Surrogate-model predictions

crystal; method; remark; W_sep [J m⁻²]
Cu₂MgSiSe₄(010)/ZrMo₂O₈(20-1) stack; estimated r2SCAN+rVV10; -; 0.61
Ni₃P(101)/TeO₃(10-11) stack; estimated r2SCAN+rVV10; this method failed a lab check: work of separation; 3.21